Estimated by a model fitted to DFT

ML-predicted HSE06 hybrid DFT predicts that the I–Lu complex (IO–LuSi) in quartz (SiO$_{2}$) in #154 (remark: shallow levels aren't counted) has a (0/1-) acceptor level above the valence band of 7.01 eV. surrogate HSE06 hybrid DFT predicts that Na on Hf's site next to interstitial Hf in HfO2 in Pca21 (remark: shallow levels aren't counted) has a (1-/2-) double acceptor level above the valence band of 5.22 eV. ML-estimated HSE06 hybrid DFT gives a vacancy of N next to interstitial Mn in wurtzite GaN in P63mc (remark: shallow levels aren't counted) a (1+/0) donor level above the valence band of 2.48 eV. ML-estimated HSE06 hybrid DFT predicts that the In–Be complex (In$_{\mathrm{B}}$–Be$_{\mathrm{i}}$) in h-BN in #194 (remark: shallow levels aren't counted) has a (2+/1+) double donor level above the valence band of 2.25 eV. estimated HSE06 hybrid DFT predicts that the Si–Te complex (SiO–TeO) in cubic Y$_{2}$O$_{3}$ in #206 (remark: shallow levels aren't counted) has a (0/1-) acceptor level above the valence band of 3.95 eV. estimated HSE06 hybrid DFT gives the Ti–Be complex (Ti$_{\mathrm{Al}}$–Be$_{\mathrm{i}}$) in theta-Al$_{2}$O$_{3}$ (remark: shallow levels aren't counted) a (3+/2+) triple donor level above the valence band of 2.45 eV. estimated HSE06 hybrid DFT gives Ga on As's site next to interstitial Cl in zinc-blende GaAs in F-43m (remark: shallow levels aren't counted) a (0/1-) acceptor level above the valence band of 0.5 eV. ML-predicted HSE06 hybrid DFT predicts that the Ga–Na complex (GaSi–NaSi) in Si (remark: shallow levels aren't counted) has a (0/1-) acceptor level above the valence band of 0.7 eV. surrogate HSE06 hybrid DFT predicts that the Y–Ni complex (Y$_{\mathrm{Al}}$–Ni$_{\mathrm{i}}$) in AlN (remark: shallow levels aren't counted) has a (0/1-) acceptor level above the valence band of 5.34 eV. estimated HSE06 hybrid DFT predicts that the Mg–Co complex (Mg$_{\mathrm{Ga}}$–Co$_{\mathrm{i}}$) in β-Ga$_{2}$O$_{3}$ (remark: shallow levels aren't counted) has a (2+/1+) double donor level above the valence band of 0.32 eV. estimated HSE06 hybrid DFT gives the Nb–Y complex (NbSi–YSi) in beta-Si$_{3}$N$_{4}$ in #176 (remark: shallow levels aren't counted) a (1+/0) donor level above the valence band of 0.42 eV. surrogate HSE06 hybrid DFT predicts that the B–Ge complex (BZr–GeZr) in ordered Hf$_{0.5}$Zr$_{0.5}$O$_{2}$ in #7 (an ordered alloy) (remark: shallow levels aren't counted) has a (1+/0) donor level above the valence band of 0.93 eV. ML-estimated HSE06 hybrid DFT predicts that Mg on Mo's site next to Mg on Mo's site in 2H-MoS2 in P63/mmc (remark: shallow levels aren't counted) has a (1-/2-) double acceptor level above the valence band of 0.68 eV. estimated HSE06 hybrid DFT gives the Zn–vacancy complex (ZnGe–VGe) in zinc blende Si$_{0.5}$Ge$_{0.5}$ (an ordered alloy) (remark: shallow levels aren't counted) a (1-/2-) double acceptor level above the valence band of 0.34 eV. ML-predicted HSE06 hybrid DFT gives Cd on In's site next to Cu on In's site in zinc-blende InP in F-43m (remark: shallow levels aren't counted) a (2-/3-) triple acceptor level above the valence band of 0.91 eV. ML-estimated HSE06 hybrid DFT predicts that the F–P complex (FO–PSc) in cubic Sc$_{2}$O$_{3}$ (remark: shallow levels aren't counted) has a (1-/3-) transition level above the valence band of 4.91 eV. ML-predicted HSE06 hybrid DFT gives the Si–Ti complex (SiO–TiZr) in monoclinic ZrO$_{2}$ (remark: shallow levels aren't counted) a (6+/4+) transition level above the valence band of 2.21 eV. surrogate HSE06 hybrid DFT gives the Fe–N complex (FeZn–NSe) in ZnSe (remark: shallow levels aren't counted) a (0/1-) acceptor level above the valence band of 0.84 eV. surrogate HSE06 hybrid DFT gives the Ga–vacancy pair (GaC–VC) in diamond (C) (remark: shallow levels aren't counted) a (2-/3-) triple acceptor level above the valence band of 4.26 eV. ML-HSE06 hybrid DFT gives the Ga–Mn complex (Ga$_{\mathrm{i}}$–Mn$_{\mathrm{i}}$) in GaP (remark: shallow levels aren't counted) a (1+/0) donor level above the valence band of 1.76 eV. ML-HSE06 hybrid DFT gives the B–vacancy complex (BTi–VTi) in anatase TiO$_{2}$ in #141 (remark: shallow levels aren't counted) a (1+/0) donor level above the valence band of 0.92 eV. ML-estimated HSE06 hybrid DFT predicts that the C–O complex (C$_{\mathrm{i}}$–O$_{\mathrm{i}}$) in Ge (remark: shallow levels aren't counted) has a (1+/0) donor level above the valence band of 0.1 eV. ML-HSE06 hybrid DFT gives the vacancy–Na complex (V$_{\mathrm{Si}}$–Na$_{\mathrm{i}}$) in zinc blende SiC (remark: shallow levels aren't counted) a (1+/0) donor level above the valence band of 0.44 eV. ML-estimated HSE06 hybrid DFT gives the Ag–P complex (AgGe–PGe) in α-quartz GeO$_{2}$ in #152 (remark: shallow levels aren't counted) a (1+/0) donor level above the valence band of 1.12 eV. estimated HSE06 hybrid DFT gives Be on W's site next to Fe on W's site in 2H-WSe2 in P63/mmc (remark: shallow levels aren't counted) a (0/1-) acceptor level above the valence band of 0.45 eV. surrogate HSE06 hybrid DFT gives the Ga–Ti complex (GaO–TiIn) in bixbyite In$_{2}$O$_{3}$ (remark: shallow levels aren't counted) a (4+/2+) transition level above the valence band of 1.54 eV. ML-estimated HSE06 hybrid DFT gives the Ca–Mg complex (CaTi–MgTi) in tetragonal SrTiO$_{3}$ (remark: shallow levels aren't counted) a (0/2-) transition level above the valence band of 0.87 eV. ML-estimated HSE06 hybrid DFT predicts that the Na–F complex (Na$_{\mathrm{Hf}}$–F$_{\mathrm{i}}$) in zircon-type HfSiO$_{4}$ (remark: shallow levels aren't counted) has a (0/1-) acceptor level above the valence band of 0.98 eV. ML-estimated HSE06 hybrid DFT gives the Na–Co complex (Na$_{\mathrm{Ca}}$–Co$_{\mathrm{i}}$) in CaF$_{2}$ in #225 (remark: shallow levels aren't counted) a (1-/2-) double acceptor level above the valence band of 8.84 eV. ML-predicted HSE06 hybrid DFT predicts that the Hf–Si complex (HfZn–SiZn) in ZnO (remark: shallow levels aren't counted) has a (4+/3+) transition level above the valence band of 2.14 eV.